Properties predicted by machine learning for real and hypothetical materials:

## PdCu8 [I4/mmm, #139], V(Pd)[0], Pd-rich growth conditions
ML-r2SCAN results
change of net moment: -0.01 μB

## Hf2O3(TeO3) [P2_1/c, #14]
ML-r²SCAN+SOC results
conduction spin splitting: 0.0 meV

## C10H10N4O6Ir [P2_1/c, #14]
ML-r²SCAN+SOC results
r2SCAN gap with the coupling: 1.40 eV

## Zn(0001) bonded to NaTaO3(120)
ML-r²SCAN+rVV10 results
remark: this method failed a lab check
contact angle: 105 degrees